Surrogate-model predictions

With surrogate r2SCAN+rVV10, we obtain for the cobalt(10-10) (P63/mmc)/aluminum nitride (10-10) (P63mc) interface (remark: this method failed a lab check: work of separation) an interfacial work of separation of 2.28 J/m^2.
With surrogate r2SCAN+rVV10, we obtain for the cobalt monosilicide (100) (P213)/indium monotelluride (100) (Fm-3m) interface an interfacial work of separation of 1.49 J/m^2.
Calculations on the vanadium(111) (Im-3m)/dysprosium dihydride (111) (Fm-3m) interface with surrogate r2SCAN+rVV10 yield an interfacial work of separation of 2.52 J/m^2.
With surrogate r2SCAN+rVV10, we obtain for the niobium gallium carbide (0001) (P63/mmc)/yttrium monosilicide (001) (Cmcm) interface an interfacial work of separation of 3.11 J/m^2.
Calculations on the MgPd(110) (Pm-3m)/LaRu2(110) (Fd-3m) interface with surrogate r2SCAN+rVV10 yield an interfacial work of separation of 2.61 J/m^2.
Calculations on the LiPd(10-10) (P-6m2)/manganese telluride (10-10) (P63/mmc) interface with surrogate r2SCAN+rVV10 (remark: this method failed a lab check: work of separation) yield an interfacial work of separation of 1.68 J/m^2.
With surrogate r2SCAN+rVV10, we obtain for Fm-3m CoSi2(111) on R-3m Ca2Pt3O8(0001) (remark: this method failed a lab check: work of separation) an interfacial work of separation of 0.86 J/m^2.
Calculations on the platinum silicide (101) (Pnma)/lutetium(10-10) (P63/mmc) interface with surrogate r2SCAN+rVV10 yield an interfacial work of separation of 3.79 J/m^2.
Calculations on the lanthanum monoselenide (100) (Fm-3m)/CoGa(110) (Pm-3m) interface with surrogate r2SCAN+rVV10 yield an interfacial work of separation of 1.74 J/m^2.
Calculations on the Ge4As2Te7(0001) (R-3m)/xenon difluoride (101) (I4/mmm) interface with surrogate r2SCAN+rVV10 yield an interfacial work of separation of 0.22 J/m^2.
With surrogate r2SCAN+rVV10, we obtain for the hafnium ditelluride (0001) (P-3m1)/tantalum(V) nitride (001) (Cmcm) interface (remark: this method failed a lab check: work of separation) an interfacial work of separation of 0.6 J/m^2.
With surrogate r2SCAN+rVV10, we obtain for the diyttrium carbide (0001) (R-3m)/Pd2B(110) (Pnnm) interface an interfacial work of separation of 2.97 J/m^2.
With surrogate r2SCAN+rVV10, we obtain for the lanthanum bismuthide (100) (Fm-3m)/strontium pyroniobate (010) (Cmc21) interface (remark: this method failed a lab check: work of separation) an interfacial work of separation of 0.64 J/m^2.
With surrogate r2SCAN+rVV10, we obtain for the cobalt digermanide (201) (Cmce)/SrNbO3(100) (Pnma) interface an interfacial work of separation of 2.24 J/m^2.
Calculations on the Ag2GeS3(010) (Cmc21)/zinc oxide (0001)B (P63mc) interface with surrogate r2SCAN+rVV10 yield an interfacial work of separation of 1.12 J/m^2.
Calculations on the NiMnSb(110) (F-43m)/diplatinum silicide (100) (I4/mmm) interface with surrogate r2SCAN+rVV10 yield an interfacial work of separation of 2.49 J/m^2.